- Ni$_{3}$Ge on top of GaSb(001): ML-r2SCAN with HSE06 band edges (remark: this method failed a lab check) n-SBH 0.4 eV
- LaY3Ti4O12 (Pm): ML-r2SCAN+U and HSE06 ε$_{∞}$ 4.9
- Ba5Mn2NiO12F (P-1), (001) surface: ML-r2SCAN meta-GGA ionization potential (IP) 4.1 eV
- BN (P63mc), interstitial Cu: ML-r2SCAN with HSE06 band edges (remark: further charges may be stable) charge-state transition level (+1/0) referenced to the VBM 4.8 eV
- TiAu4Zn5 (P4/mmm), neutral Zn vacancy, Zn-rich: ML-r2SCAN meta-GGA formation enthalpy 0.5 eV
- InSe (2L): ML-r2SCAN+rVV10 (remark: this method failed a lab check) work of separation 0.24 J/m²
- MoCr2Pt9 (P-3m1): ML-r2SCAN meta-GGA plasma frequency ω$_{p}$ 3.6 eV
- BiO$_{2}$(10$\bar{1}$) (C2/m): ML-r2SCAN meta-GGA surface energy 0.6 J/m²
- 1L MoSi$_{2}$N$_{4}$/VN(100) interface: ML-r2SCAN+rVV10 work of separation without relaxation 0.4 J/m²
- AgNbO$_{3}$/CaHf$_{0.25}$Sn$_{0.75}$O$_{3}$ interface (substrate: LSAT(001)): an ML model of a dielectric-dependent hybrid with spin–orbit coupling (remark: this method failed a lab check) conduction band discontinuity ΔE$_{c}$ (positive if higher in CaHf$_{0.25}$Sn$_{0.75}$O$_{3}$) 2.3 eV
- O$_{3}$Sc$_{2}$ (Ia$\bar{3}$), Br replacing O: ML-r2SCAN with HSE06 band edges (remark: further charges may be stable) charge-state transition level (+1/0) referenced to the VBM 4.9 eV
- Fe (P4$_{1}$32), single niobium impurity atom: ML-r2SCAN meta-GGA heat of solution ΔH$_{sol}$ from the pure element 0.2 eV
- β-HNb(110): ML-r2SCAN meta-GGA work function Φ 4.0 eV
- Ag$_{4}$CrTi$_{8}$ (Fdd2): ML-r2SCAN meta-GGA plasma frequency ω$_{p}$ 2.0 eV
- InLaN$_{2}$(01$\bar{1}$2) (P3$_{1}$21), from the bulk band edges: ML-HSE06 hybrid DFT ionization potential (IP) 4.7 eV
- VGe$_{2}$ on top of ZnTe(110): ML-r2SCAN meta-GGA energy per unit interface area 1.2 J/m²